ML estimates for possibly hypothetical materials.

When GaLa2Cu (P4/mmm) is calculated with ML-r2SCAN, the Poisson ratio is 0.32.
When CaYPtGe2 (P4/nmm) is calculated with ML-r2SCAN, the Poisson ratio is 0.30.
When Sr3CoN3 (Cmcm) is calculated with ML-r2SCAN, the Poisson ratio is 0.27.
We ran ML-r2SCAN on Ca2MnGa3CuO3 (P-4m2) and found that its Poisson ratio is 0.29.
When CaVFe2Ge4 (R3m) is calculated with ML-r2SCAN, the Poisson ratio is 0.25.
We ran ML-r2SCAN+rVV10 on C24H16Ca2Hf18 (P-1) and found that its Poisson ratio is 0.24.
When WPd5Al (P4/mmm) is calculated with ML-r2SCAN, the Poisson ratio is 0.33.
We ran ML-r2SCAN on Hf4MnSi (P4/mcc) and found that its Poisson ratio is 0.27.
We ran ML-r2SCAN on Hf6Mg6ZrGa2Rh9 (C2/m) and found that its Poisson ratio is 0.33.
We ran ML-r2SCAN on Ce3Co2Cu3NiGe6 (R-3m) and found that its Poisson ratio is 0.26.
When NiTeF6 (R-3) is calculated with ML-r2SCAN+U, the Poisson ratio is 0.14.
When AgNpS3 (R-3) is calculated with ML-r2SCAN+rVV10, the Poisson ratio is 0.39.